Values estimated by a neural network for materials that may not exist.

ML-DFT (r2SCAN) predicts that ordered Cs₀.₅Rb₀.₅InW₂O₈ in P222₁ (T = 300 K) has a cutoff frequency for 50% of the phonon heat transport of 37.8 cm-1.

ML-DFT (r2SCAN) gives CsRb₂MgF₅ in Immm (T = 300 K) a cutoff frequency for 50% of the phonon heat transport of 45.9 cm-1.

ML-DFT (r2SCAN) gives YBi₂O₄Br in P4/mmm (T = 300 K) a cutoff frequency for 50% of the phonon heat transport of 59.2 cm-1.

ML-r2SCAN+U predicts that Cu₂ZnMnIn₂O₆ in Pc (T = 300 K) has a cutoff frequency for 50% of the phonon heat transport of 46.8 cm-1.

ML-r2SCAN+U gives Ba3NbGa2W2O14 in P4mm (at 300 K) a cutoff frequency for 50% of the phonon heat transport of 58.4 cm-1.

ML-DFT (r2SCAN) gives LuAgS₂ in Pnma (T = 300 K) a cutoff frequency for 50% of the phonon heat transport of 32.5 cm-1.

ML-r2SCAN+rVV10 predicts that ordered BeSi₀.₅Ge₀.₅B₂As₄ in P6̄m2 (T = 300 K) has a cutoff frequency for 50% of the phonon heat transport of 82.2 cm-1.

ML-DFT (r2SCAN) gives BaSrTeF₆ in Amm2 (T = 300 K) a cutoff frequency for 50% of the phonon heat transport of 36.1 cm-1.